Output of a DFT surrogate for possibly hypothetical materials (not first-principles results)

When an Ir$_3$Rh electrode on a-Al$_2$O$_3$ is calculated with ML-r²SCAN (remark: a learned potential made the glass; this method failed a lab check), the effective workfunction Φ$_{eff}$ is 4.95 eV. When a PdZr electrode on a-ZrO$_2$, with 7 interfacial O atoms per nm² is calculated with ML-r²SCAN (remark: a learned potential made the glass; this method failed a lab check), the effective workfunction Φ$_{eff}$ is 3.77 eV. We ran ML-r²SCAN on an Y$_3$W electrode on a-Al$_2$O$_3$ (remark: a learned potential made the glass; this method failed a lab check) and found that its effective workfunction Φ$_{eff}$ is 3.38 eV. When a crystalline Ta$_3$HfC$_4$ electrode on a-Al$_2$O$_3$ is calculated with ML-r²SCAN (remark: a learned potential made the glass; this method failed a lab check), the effective workfunction Φ$_{eff}$ is 3.79 eV. We ran ML-r²SCAN on NiPd on amorphous SiO2 (remark: a learned potential made the glass; this method failed a lab check) and found that its effective workfunction Φ$_{eff}$ is 4.60 eV. We ran ML-r²SCAN on a largely disordered Fe electrode on a-HfO$_2$, with 2 interfacial O atoms per nm² (remark: a learned potential made the glass; this method failed a lab check) and found that its effective workfunction Φ$_{eff}$ is 4.44 eV. When a crystalline Ti$_3$TaC$_4$ electrode on a-ZrO$_2$ is calculated with ML-r²SCAN (remark: a learned potential made the glass; this method failed a lab check), the effective workfunction Φ$_{eff}$ is 4.28 eV. We ran ML-r²SCAN on a largely disordered La electrode on a-SiO$_2$ (remark: a learned potential made the glass; this method failed a lab check) and found that its effective workfunction Φ$_{eff}$ is 3.10 eV. When an As$_3$Be electrode on a-Al$_2$O$_3$ is calculated with ML-r²SCAN (remark: a learned potential made the glass; this method failed a lab check), the effective workfunction Φ$_{eff}$ is 4.12 eV. We ran ML-r²SCAN on a largely disordered AgZn electrode on a-Al$_2$O$_3$, with 4.5 interfacial O atoms per nm² (remark: a learned potential made the glass; this method failed a lab check) and found that its effective workfunction Φ$_{eff}$ is 5.13 eV. When an AlPd electrode on a-Al$_2$O$_3$ is calculated with ML-r²SCAN (remark: a learned potential made the glass; this method failed a lab check), the effective workfunction Φ$_{eff}$ is 4.18 eV. When a Ru$_3$Co electrode on a-HfO$_2$ is calculated with ML-r²SCAN (remark: a learned potential made the glass; this method failed a lab check), the effective workfunction Φ$_{eff}$ is 4.40 eV. When a Ca$_3$Mo electrode on a-ZrO$_2$ is calculated with ML-r²SCAN (remark: a learned potential made the glass; this method failed a lab check), the effective workfunction Φ$_{eff}$ is 3.55 eV. When a largely disordered Tl$_3$Ir electrode on a-Al$_2$O$_3$, with 4.5 interfacial O atoms per nm² is calculated with ML-r²SCAN (remark: a learned potential made the glass; this method failed a lab check), the effective workfunction Φ$_{eff}$ is 4.81 eV. We ran ML-r²SCAN on a Ni$_3$Al electrode on a-ZrO$_2$, with 7 interfacial O atoms per nm² (remark: a learned potential made the glass; this method failed a lab check) and found that its effective workfunction Φ$_{eff}$ is 4.72 eV. When a SrMn electrode on a-ZrO$_2$ is calculated with ML-r²SCAN (remark: a learned potential made the glass; this method failed a lab check), the effective workfunction Φ$_{eff}$ is 3.54 eV. When a Ti$_3$Si electrode on a-Al$_2$O$_3$ is calculated with ML-r²SCAN (remark: a learned potential made the glass; this method failed a lab check), the effective workfunction Φ$_{eff}$ is 3.75 eV. We ran ML-r²SCAN on a crystalline Re$_3$V electrode on a-ZrO$_2$ (remark: a learned potential made the glass; this method failed a lab check) and found that its effective workfunction Φ$_{eff}$ is 4.15 eV. We ran ML-r²SCAN on a CrTi electrode on a-ZrO$_2$ (remark: a learned potential made the glass; this method failed a lab check) and found that its effective workfunction Φ$_{eff}$ is 3.77 eV. When a W$_3$Hf electrode on a-HfSiO$_4$ is calculated with ML-r²SCAN (remark: a learned potential made the glass; this method failed a lab check), the effective workfunction Φ$_{eff}$ is 4.05 eV. We ran ML-r²SCAN on CoRe on amorphous HfSiO4 with 4.5 O/nm² between them (remark: a learned potential made the glass; this method failed a lab check) and found that its effective workfunction Φ$_{eff}$ is 5.12 eV. When a crystalline Zr$_3$Nb electrode on a-Al$_2$O$_3$ is calculated with ML-r²SCAN (remark: a learned potential made the glass; this method failed a lab check), the effective workfunction Φ$_{eff}$ is 3.67 eV. We ran ML-r²SCAN on an Os$_3$Y electrode on a-SiO$_2$ (remark: a learned potential made the glass; this method failed a lab check) and found that its effective workfunction Φ$_{eff}$ is 3.45 eV. When a Ga electrode on a-HfO$_2$, with 4.5 interfacial O atoms per nm² is calculated with ML-r²SCAN (remark: a learned potential made the glass; this method failed a lab check), the effective workfunction Φ$_{eff}$ is 4.32 eV. When an AlSi electrode on a-Al$_2$O$_3$ is calculated with ML-r²SCAN (remark: a learned potential made the glass; this method failed a lab check), the effective workfunction Φ$_{eff}$ is 3.74 eV. We ran ML-r²SCAN on crystalline CdTi on amorphous ZrO2 with 4.5 O/nm² between them (remark: a learned potential made the glass; this method failed a lab check) and found that its effective workfunction Φ$_{eff}$ is 3.68 eV. We ran ML-r²SCAN on Ni3Ru on amorphous ZrO2 (remark: a learned potential made the glass; this method failed a lab check) and found that its effective workfunction Φ$_{eff}$ is 4.41 eV. We ran ML-r²SCAN on a Fe$_3$Bi electrode on a-Al$_2$O$_3$, with 4.5 interfacial O atoms per nm² (remark: a learned potential made the glass; this method failed a lab check) and found that its effective workfunction Φ$_{eff}$ is 4.95 eV. When a Hf$_3$Be electrode on a-Al$_2$O$_3$ is calculated with ML-r²SCAN (remark: a learned potential made the glass; this method failed a lab check), the effective workfunction Φ$_{eff}$ is 3.66 eV. We ran ML-r²SCAN on a Ba$_3$Si electrode on a-Al$_2$O$_3$ (remark: a learned potential made the glass; this method failed a lab check) and found that its effective workfunction Φ$_{eff}$ is 3.21 eV. We ran ML-r²SCAN on a VOs electrode on a-Al$_2$O$_3$ (remark: a learned potential made the glass; this method failed a lab check) and found that its effective workfunction Φ$_{eff}$ is 4.18 eV. We ran ML-r²SCAN on a Rh$_3$Hf electrode on a-ZrO$_2$ (remark: a learned potential made the glass; this method failed a lab check) and found that its effective workfunction Φ$_{eff}$ is 4.39 eV.